Estimated by a model fitted to DFT

## Pnma Ru2Si(001) on Fd-3m LaRu2(110)
ML-r²SCAN+rVV10 results
separation work: 4.6 J/m²